Rough figures, taken from calculations and perturbed at random.

For monolayer LaOCl stacked on monolayer MoSe2, we find the approximate r2SCAN+rVV10 with HSE06 band edges conduction band step from MoSe2 to LaOCl to be 1.48 eV.
Turning to monolayer In2Se3-tet stacked on monolayer MgAl2Se4, the approximate r2SCAN+rVV10 with HSE06 band edges conduction band step from MgAl2Se4 to In2Se3-tet amounts to about -0.71 eV.
The table lists the approximate r2SCAN+rVV10 with HSE06 band edges conduction band step from BiTeI to SnSe for SnSe on BiTeI (remark: unreliable, as it has next to no gap) as about 1.85 eV.
With exchange and correlation described by approximate r2SCAN+rVV10 with HSE06 band edges, the conduction band step from MoSi2N4 to InSe for monolayer InSe stacked on monolayer MoSi2N4 is about -0.35 eV.
